Estimated by a model fitted to DFT

crystal, method, remark, result
P63mc GaN(10-10) on P-3m1 La2O2S(01-11), surrogate r²SCAN+rVV10, -, interface separation energy 1.07 J m⁻²
cubic CuI(100)/tetragonal NdOBr(001) interface, surrogate r²SCAN+rVV10, -, interface separation energy 0.24 J m⁻²
rhombohedral Y2C(0001)/C15 YRh2(100) interface, surrogate r²SCAN+rVV10, -, interface separation energy 2.84 J m⁻²
hexagonal PtSn(10-11)/chalcopyrite CuAlTe2(001) interface, surrogate r²SCAN+rVV10, this method failed a lab check: work of separation, interface separation energy 1.07 J m⁻²
cubic PdCu3(100)/orthorhombic IrGe(011) interface, surrogate r²SCAN+rVV10, -, interface separation energy 2.9 J m⁻²
Fd-3m ZrMo2(111) on F-43m CdTe(100), surrogate r²SCAN+rVV10, this method failed a lab check: work of separation, interface separation energy 2.39 J m⁻²
cubic LaPd3(111)/bcc Na(100) interface, surrogate r²SCAN+rVV10, -, interface separation energy 1.18 J m⁻²
marcasite-type CuSe2(101)/fcc Au(100) interface, surrogate r²SCAN+rVV10, -, interface separation energy 1.25 J m⁻²
R-3c InF3(10-14) on I-42d CuGaS2(110), surrogate r²SCAN+rVV10, -, interface separation energy 1.02 J m⁻²
I4/mmm Pt2Si(112) on Cmcm VB(010), surrogate r²SCAN+rVV10, -, interface separation energy 3.96 J m⁻²
Fm-3m Co(110) on Fm-3m Ir(110), surrogate r²SCAN+rVV10, -, interface separation energy 4.43 J m⁻²
Pd(001)/MgWO4(−111), surrogate r²SCAN+rVV10, this method failed a lab check: a work of adhesion's change between two substrates, work of interfacial separation per unit area 0.94 J m⁻²
L21 Co2FeAl(100)/half-Heusler ZrCoBi(110) interface, surrogate r²SCAN+rVV10, this method failed a lab check: work of separation, interface separation energy 3.08 J m⁻²
Pnma TiB(101) on I4/mmm Pt2Si(100), surrogate r²SCAN+rVV10, -, interface separation energy 4.43 J m⁻²
Pm-3n Cr3Si(110) on I41/amd LuVO4(100), surrogate r²SCAN+rVV10, this method failed a lab check: work of separation, interface separation energy 2.34 J m⁻²
P63/mmc Sr(10-11) on Fm-3m Mg2Ge(111), surrogate r²SCAN+rVV10, this method failed a lab check: work of separation, interface separation energy 0.94 J m⁻²
fcc Ag(100)/fergusonite GdNbO4(22-1) interface, surrogate r²SCAN+rVV10, this method failed a lab check: work of separation, interface separation energy 0.84 J m⁻²
tetragonal Ta5Ge3(110)/tetragonal K2PdCl4(100) interface, surrogate r²SCAN+rVV10, this method failed a lab check: work of separation, interface separation energy 1.35 J m⁻²
orthorhombic ZrGe2(010)/kesterite Cu2ZnGeTe4(001) interface, surrogate r²SCAN+rVV10, this method failed a lab check: work of separation, interface separation energy 1.77 J m⁻²
cubic TiIr3(110)/tetragonal ZnGa2Se4(100) interface, surrogate r²SCAN+rVV10, this method failed a lab check: work of separation, interface separation energy 1.93 J m⁻²
I-42d CuAlS2(110) on R-3m RbNdS2(10-14), surrogate r²SCAN+rVV10, -, interface separation energy 0.58 J m⁻²
orthorhombic Ni2Ge(100)/orthorhombic PtGe(011) interface, surrogate r²SCAN+rVV10, -, interface separation energy 2.13 J m⁻²
tetragonal MnPd(001)/orthorhombic PbCl2(100) interface, surrogate r²SCAN+rVV10, this method failed a lab check: work of separation, interface separation energy 1.15 J m⁻²
trigonal Co2AlSi2(0001)/monoclinic LaNbO4(22-1) interface, surrogate r²SCAN+rVV10, this method failed a lab check: work of separation, interface separation energy 1.43 J m⁻²
orthorhombic Ta5B6(010)/α-Ga(001) interface, surrogate r²SCAN+rVV10, -, interface separation energy 2.67 J m⁻²
trigonal Sc2C(0001)/orthorhombic FeAl6(001) interface, surrogate r²SCAN+rVV10, -, interface separation energy 2.81 J m⁻²
K(110)/IrO2(101), surrogate r²SCAN+rVV10, "this method has passed no lab check, and failed one on pairs that react", work of interfacial separation per unit area 1.54 J m⁻²
orthorhombic Co2Si(101)/trigonal SrGeTeO6(11-22) interface, surrogate r²SCAN+rVV10, this method failed a lab check: work of separation, interface separation energy 1.94 J m⁻²
cubic MgAg(111)/cubic ZnSe(111)A interface, surrogate r²SCAN+rVV10, this method failed a lab check: work of separation, interface separation energy 1.31 J m⁻²
cubic Mo3Ge(100)/cubic Fe(100) interface, surrogate r²SCAN+rVV10, -, interface separation energy 4.04 J m⁻²
cubic KNiF3(100)/monoclinic Al2O3(100) interface, surrogate r²SCAN+rVV10, -, interface separation energy 1.57 J m⁻²
P6/mmm LaCu2(10-11) on I4/mmm TiGa3(001), surrogate r²SCAN+rVV10, -, interface separation energy 2.42 J m⁻²